Estimates, from a fitted model

Columns: ML-estimated volume per atom [Å³]; ML-estimated Debye temperature [K]; ML-estimated highest zone-center phonon frequency [cm-1]; ML-estimated elastic modulus E [gigapascals]
AlCu5Ir2O11: 10.7 376 765 137
BaSbS<sub>2</sub>F: 25 203 421 40.3
intermetallic Bi<sub>2</sub>Nb<sub>4</sub>Zn: 20 261 281 153
ErV<sub>4</sub>HO<sub>12</sub>: 12.8 389 1429 84
Er<sub>4</sub>P<sub>5.8</sub>As<sub>0.2</sub>H<sub>3</sub>C<sub>3</sub>O<sub>18</sub>: 13.7 334 2247 61
MnK2SnTe4: 34 146 214 23.2
CsPHO<sub>3</sub>Cl: 18.6 215 2119 24.2
EuC<sub>2</sub>S<sub>2</sub>O<sub>2</sub>: 17.7 235 1577 35.4
Ga0.3Al0.7Ti2Te4: 26 215 373 63
Ba1.04C11.96H6O4S5: 14.1 228 3161 16.3
Ca5MnIn3 (P63/mcm): 30 237 214 52
InO<sub>0.1</sub>N<sub>0.9</sub>: 15.2 367 632 142
intermetallic Mg<sub>17</sub>Er<sub>2</sub>: 24 350 290 61
Fe<sub>3</sub>S<sub>2</sub>Ge<sub>3</sub>O<sub>12</sub>: 13.2 397 1043 85
Nd<sub>6</sub>S<sub>4</sub>N<sub>3</sub>F (Pnma, orthorhombic): 21 296 501 107
CaGeN<sub>2</sub>: 13.2 515 807 164
Ce1 Cu4 P3: 15.2 328 349 135
Sr<sub>2</sub>Zn(OH)<sub>6</sub>: 10.1 385 3776 65
CsCoAsO<sub>4</sub>: 17.6 268 904 50
intermetallic Ba<sub>5</sub>Bi<sub>16</sub>Y<sub>10</sub>: 34 174 147 64
Li<sub>2</sub>ZnSnTe<sub>4</sub> (lithium zinc tin telluride): 30 183 340 29.5
intermetallic GdAu<sub>5</sub>: 19.3 169 165 86
Ba2Sr2BiNbO: 31 182 299 56
KCr<sub>5</sub>Se<sub>8</sub> (potassium chromium selenide) (C2/m, monoclinic): 21 254 298 74